Estimates, from a fitted model

Columns: ML-estimated thermal conductivity λ [W/(m K)]; ML-estimated mean atomic volume [Å³]; ML-estimated Debye characteristic temperature [K]
ScSeF | 4.84 19.1 336
RbI0.01F0.99 | 1.97 23 227
Nb2MnSe6 | 3.80 22 211
TiRuSb | 11.7 18.8 298
AgLaSe2 | 0.92 26 215
Yb3AlRu2O9 | 3.60 11.2 432
Be0.91Zn0.09Te | 19.7 23 316
Yb0.1Tm0.9NiSb | 2.92 20 315